Crystal & Space group & Case & Functional & Remark & Result \\
\hline
Sc3InGa3Ni3Rh4 & No. 166 & (01-18) slab & ML-r2SCAN & - & E_surf 1.55 J/m² \\
RaSr3In2Sb4F2 & Pc & - & ML-r2SCAN & without LO-TO splitting & maximum zone-center phonon frequency (no LO-TO splitting) 261 cm-1 \\
Ba0.5Pb0.5TiO3/BiIn0.5Y0.5O3 on BaSnO3(001) & - & - & an ML model of a dielectric-dependent hybrid + spin-orbit coupling & this method failed a lab check & E_c(BiIn0.5Y0.5O3) - E_c(Ba0.5Pb0.5TiO3) 1.30 eV \\
amorphous Te22.6Bi5.6Ti3.8Ga2.8O65.3 & - & - & ML-r2SCAN & a learned potential made the glass & static dielectric constant ε_0 22.2 \\
interface between Sb(0001) and La2SiO5(−101) (X1 oxyorthosilicate structure) & - & - & ML-r2SCAN+rVV10 & this method failed a lab check & ideal work of separation 0.35 J/m² \\
ZnSi(BO3)2 & No. 148 & - & ML-r2SCAN+U & - & m_h* 2.16 m_e \\
magnesium zinc telluride MgZnTe2 & No. 122 & - & ML-HSE06 & - & optical permittivity ε_opt 6.04 \\
radium lutetium fluoride RaLu2F8 & No. 12 & Vac_Ra, at the chemical potential limit most favorable to the defect & ML-r2SCAN with HSE06 band edges & further charges may be stable & formation energy ΔE_f with the Fermi level at the center of the bandgap -1.57 eV \\
film of TaIr3 on 3C-SiC(110) & - & - & ML-r2SCAN with HSE06 band edges & this method failed a lab check & barrier height Φ_Bn 0.76 eV \\
In0.75Al0.25As/Al0.8125Ga0.1875Sb on InP(001) & - & - & ML-HSE06 + spin-orbit coupling & this method failed a lab check & E_c(Al0.8125Ga0.1875Sb) - E_c(In0.75Al0.25As) 0.71 eV \\
nickel indium aluminum sulfide NiIn3Al4S6 & No. 12 & (001) slab & ML-r2SCAN+rVV10 & - & E_surf 0.26 J/m² \\
Ru(0001) (P6_3/mmc) deposited on ScBO3(10-14) (R-3c) & - & - & ML-r2SCAN+rVV10 & this method failed a lab check & ideal work of separation 1.08 J/m² \\